{"formula": "TaB5Mg4", "sg": "P4/mmm", "xc": "ML-DFT (r2SCAN)", "Debye sound velocity vD [km s⁻¹]": 5.0}
{"formula": "CuNb2S6", "sg": "C2/m", "xc": "ML-r²SCAN+rVV10", "Debye sound velocity vD [km s⁻¹]": 2.6}
{"formula": "CaY5", "sg": "P4/mmm, #123", "xc": "ML-DFT (r2SCAN)", "Debye sound velocity vD [km s⁻¹]": 2.7}
{"formula": "Au2Cr3HfS8", "sg": "R-3m, #166", "xc": "ML-DFT (r2SCAN)", "Debye sound velocity vD [km s⁻¹]": 2.4}
{"formula": "Ag2LaSiZr", "sg": "P4/nmm, #129", "xc": "ML-DFT (r2SCAN)", "Debye sound velocity vD [km s⁻¹]": 2.6}
{"formula": "In9Mg3Pa10Tm5", "sg": "R3m, #160", "xc": "ML-DFT (r2SCAN)", "Debye sound velocity vD [km s⁻¹]": 2.1}
{"formula": "IrPtRhV", "sg": "Pmmm, #47", "xc": "ML-DFT (r2SCAN)", "Debye sound velocity vD [km s⁻¹]": 3.6}
{"formula": "HoRhSn", "sg": "Pnma, #62", "xc": "ML-DFT (r2SCAN)", "Debye sound velocity vD [km s⁻¹]": 2.1}
{"formula": "strontium pyroantimonate weberite", "xc": "ML-DFT (r2SCAN)", "Debye sound velocity vD [km s⁻¹]": 4.3}
{"formula": "AgSc6Zn3", "sg": "P2_1/m, #11", "xc": "ML-DFT (r2SCAN)", "Debye sound velocity vD [km s⁻¹]": 3.0}
{"formula": "Ag13Ca2Mg2Th3", "sg": "R3m, #160", "xc": "ML-DFT (r2SCAN)", "Debye sound velocity vD [km s⁻¹]": 2.0}
{"formula": "FeMoTe4", "sg": "Cm, #8", "xc": "ML-r²SCAN+rVV10", "Debye sound velocity vD [km s⁻¹]": 1.8}
{"formula": "C3MnZn2", "sg": "Cmc2_1, #36", "xc": "ML-DFT (r2SCAN)", "Debye sound velocity vD [km s⁻¹]": 4.0}
{"formula": "Cr2SbSe2", "sg": "R-3m, #166", "xc": "ML-r²SCAN+rVV10", "Debye sound velocity vD [km s⁻¹]": 2.1}
{"formula": "Be2F14LaMg2Sc", "sg": "Cc, #9", "xc": "ML-DFT (r2SCAN)", "Debye sound velocity vD [km s⁻¹]": 3.6}
{"formula": "LuMgZn2", "sg": "Fm-3m, #225", "xc": "ML-DFT (r2SCAN)", "Debye sound velocity vD [km s⁻¹]": 2.8}
{"formula": "LiNiVO4", "sg": "P21/m", "xc": "ML-r²SCAN+U", "Debye sound velocity vD [km s⁻¹]": 4.1}
{"formula": "H9Rb2Re", "sg": "Cmc2_1, #36", "xc": "ML-DFT (r2SCAN)", "Debye sound velocity vD [km s⁻¹]": 1.7}
{"formula": "LaSm2Co8Si6C3", "sg": "P4", "xc": "ML-DFT (r2SCAN)", "Debye sound velocity vD [km s⁻¹]": 4.2}
{"formula": "Ge2Hg", "sg": "Pc, #7", "xc": "ML-r²SCAN+rVV10", "Debye sound velocity vD [km s⁻¹]": 1.9}
{"formula": "Ca2CuNiP2", "sg": "I4/mcm, #140", "xc": "ML-DFT (r2SCAN)", "Debye sound velocity vD [km s⁻¹]": 4.0}
{"formula": "CrO8Ti4", "sg": "C2/m, #12", "xc": "ML-DFT (r2SCAN)", "Debye sound velocity vD [km s⁻¹]": 4.6}
{"formula": "CuO2Ti4", "sg": "Cmcm, #63", "xc": "ML-DFT (r2SCAN)", "Debye sound velocity vD [km s⁻¹]": 4.6}
{"formula": "Ca3CuGa", "sg": "P21/m", "xc": "ML-DFT (r2SCAN)", "Debye sound velocity vD [km s⁻¹]": 2.5}